Estimates, from a fitted model

# ML-estimated Youngs modulus [GPa]
Ta0.33Mn0.0135Fe0.4365Al0.22 270
Mn₀.₄GaCo₂.₆ 188
Ta₀.₅Ti₀.₅C 524
Zr₀.₈Sc₀.₂Pt₄ 247
BaLa₂MoNiO₈ 158
Ag3Ge 82
ZnO₂Ge₂ 95
Co₀.₉₆Rh₀.₀₄Ni 220
Ti₀.₄₅V₀.₅₅C 485
CrZr₀.₂NiNb₀.₈ 204
Li2Sm 19.7
ScBiPd 109
Ti0.64W0.36C 522
N₀.₈P₁.₂O₃ 43.9
HfMo₄O₅ 237
AlCu3 119